Estimates, from a fitted model

compound | ML-estimated band gap [electron-volts]
Fe$_{0.9207}$Bi$_{0.0093}$O = 0.98
Ce$_{0.87}$Nd$_{0.13}$O$_{1.9}$ [Fm$\bar{3}$m] = 3.19
Zn0.97Hg0.03S = 3.36
AlFeInTe$_4$ = 1.19
CrCO4·H2O = 3.20
EuSb2S3.92Se0.08 = 1.18
Ni0.82Mn0.18O = 3.58
GaP$_{0.2}$N$_{0.8}$ = 2.63
NaNdTe$_3$Zn = 1.54
Ga$_{0.6}$Al$_{1.4}$O$_3$ = 7.17
Cu$_{0.544}$Fe$_{0.136}$Ga$_{0.64}$Ge$_{0.35}$Te$_2$ = 0.81
Ga17.74Sb8.26Se38 = 1.71
Cd$_5$Cs$_2$F$_{12}$ = 6.06
LaLiNiO$_3$ = 2.99
LiPSe$_2$ = 1.55
C$_6$CrK$_3$O$_6$ = 2.82
In$_2$SiTe$_3$ = 0.71
BaK$_2$O$_{12}$P$_4$ = 7.38
BaGeS$_2$ = 2.59
H$_8$Mn$_3$O$_{12}$P$_2$ = 5.29
GaInS$_3$TeZn = 2.59
ZrPN3 = 3.12
CuOSeV = 0.69
C$_{0.5}$Sn$_{0.5}$ = 1.62